Estimates, from a fitted model

# ML-estimated elastic constant C44 [gigapascals]; ML-estimated Young's modulus [GPa]
Nd<sub>0.15</sub>Eu<sub>0.85</sub>O<sub>0.96</sub> (space group #225) is 53, 137
SbAg is 11, 43.5
SiGe<sub>2</sub>Mo<sub>5</sub> is 110, 303
ClO<sub>3</sub> is 4.7, 16.2
La<sub>3</sub>Co<sub>2</sub>Cl<sub>13</sub> is 14, 37.9
Ce<sub>0.1</sub>Tb<sub>0.9</sub> is 23, 51
Eu0.25Ca0.75 is 14, 19.2
Fe<sub>0.7</sub>Mg<sub>2.3</sub>Al<sub>2</sub>Si<sub>3</sub>O<sub>12</sub> is 90, 236